- Y$_3$CuGeSe$_7$ (P6$_3$), chlorine at the selenium position ($\mathrm{Cl_{Se}}$): ML-DD-RSH-CAM (remark: further charges may be stable) (0/1−) acceptor level below the conduction band 0.64 eV
- C15H11MnN12 (P-1), H on Mn's site: ML-r2SCAN with HSE06 band edges (remark: further charges may be stable) (0/1−) acceptor level below the conduction band 0.93 eV
- potassium orthostannate (K$_4$SnO$_4$) (P$\bar{1}$), oxygen interstitial ($\mathrm{O_{i}}$): ML-HSE06 (remark: further charges may be stable) (0/1−) acceptor level below the conduction band 1.58 eV
- zinc tin phosphide (ZnSnP$_2$) (I$\bar{4}$2d), vacancy on the phosphorus sublattice ($\mathrm{V_{P}}$): ML-r2SCAN with HSE06 band edges (remark: further charges may be stable) (0/1−) acceptor level below the conduction band 0.73 eV
- Pt2SnS6 (C2/m), Ga on Sn's site: ML-HSE06 (remark: further charges may be stable) (0/1−) acceptor level below the conduction band 1.63 eV
- magnesium tungstate (MgWO$_4$) (I4$_1$/a), magnesium-on-tungsten antisite ($\mathrm{Mg_{W}}$): ML-HSE06 (remark: further charges may be stable) (0/1−) acceptor level below the conduction band 3.48 eV
- copper cadmium tin selenide (Cu$_2$CdSnSe$_4$) (Pmn2$_1$), indium at the cadmium position ($\mathrm{In_{Cd}}$): ML-HSE06 (remark: further charges may be stable) (0/1−) acceptor level below the conduction band 0.01 eV
- BaSi$_7$As$_{10}$ (C2), vacancy on the arsenic sublattice ($\mathrm{V_{As}}$): ML-DD-RSH-CAM (remark: further charges may be stable) (0/1−) acceptor level below the conduction band 0.43 eV